Estimates, from a fitted model

For each compound: ML-estimated room-temperature thermal conductivity [W/(cm K)]; ML-estimated Youngs modulus [gigapascals]
Pna21 MgSi0.97Pb0.03N2Yb0.02O0.03 | 0.150, 259
In0.6Ga0.4N | 0.314, 188
SiAg2Se3 | 0.00216, 37.2
Mg0.94Be0.06Se | 0.0286, 85
La6LiGa11O26 | 0.0278, 142
gold(III) sulfide | 0.0308, 37.0
Pd2Pt | 0.68, 158
R-3m YTlS2 | 0.0150, 69